Estimated by a model fitted to DFT

{"formula": "cubic MgAg(110) on top of cubic InP(110)", "xc": "ML-r2SCAN+rVV10", "remark": "this method failed a lab check: work of separation", "work per unit area to separate the interface into two free surfaces [J m⁻²]": 1.38}
{"formula": "cubic Pb(111) on top of tetragonal ZnF2(101)", "xc": "ML-r2SCAN+rVV10", "remark": "this method failed a lab check: work of separation", "work per unit area to separate the interface into two free surfaces [J m⁻²]": 0.51}
{"formula": "orthorhombic Nb2C(100) on top of tetragonal Ta2B(101)", "xc": "ML-r2SCAN+rVV10", "work per unit area to separate the interface into two free surfaces [J m⁻²]": 4.24}
{"formula": "rhombohedral As(0001) on top of monoclinic BiVO4(11-1)", "xc": "ML-r2SCAN+rVV10", "remark": "this method failed a lab check: work of separation", "work per unit area to separate the interface into two free surfaces [J m⁻²]": 0.32}
{"formula": "hexagonal Zr5Al3C(10-11) on top of cubic PbSe(100)", "xc": "ML-r2SCAN+rVV10", "remark": "this method failed a lab check: work of separation", "work per unit area to separate the interface into two free surfaces [J m⁻²]": 1.98}
{"formula": "cubic NbIr3(110) on top of orthorhombic CaSnO3(100)", "xc": "ML-r2SCAN+rVV10", "remark": "this method failed a lab check: work of separation", "work per unit area to separate the interface into two free surfaces [J m⁻²]": 3.03}
{"formula": "cubic ZnGa2O4(100) on top of hexagonal YCuO2(11-22)", "xc": "ML-r2SCAN+rVV10", "work per unit area to separate the interface into two free surfaces [J m⁻²]": 2.16}
{"formula": "tetragonal TiAl3(001) on top of cubic YB12(100)", "xc": "ML-r2SCAN+rVV10", "work per unit area to separate the interface into two free surfaces [J m⁻²]": 4.68}
{"formula": "TaN(11-20) (P-62m) on top of cubic GaSb(100)", "xc": "ML-r2SCAN+rVV10", "remark": "this method failed a lab check: work of separation", "work per unit area to separate the interface into two free surfaces [J m⁻²]": 1.08}
{"formula": "Pnma Ru2Si(010) on Pm-3m TlCl(110)", "xc": "ML-r2SCAN+rVV10", "remark": "this method failed a lab check: work of separation", "work per unit area to separate the interface into two free surfaces [J m⁻²]": 1.01}
{"formula": "P63/mmc Ti(10-11) on P-3m1 SrMg2Sb2(10-11)", "xc": "ML-r2SCAN+rVV10", "remark": "this method failed a lab check: work of separation", "work per unit area to separate the interface into two free surfaces [J m⁻²]": 1.59}
{"formula": "I-42d ZnSiAs2(101) on P63/mmc MgMoN2(10-12)", "xc": "ML-r2SCAN+rVV10", "work per unit area to separate the interface into two free surfaces [J m⁻²]": 0.87}